Estimated by a model fitted to DFT

- tetragonal O2Zr, interstitial W diffusion, q = +2: ML-predicted HSE06 migration barrier 2.11 eV
- InP, (As_In + O_P) complex: estimated HSE06 (remark: shallow levels aren't counted) transition level above valence band (+1/0) 1.19 eV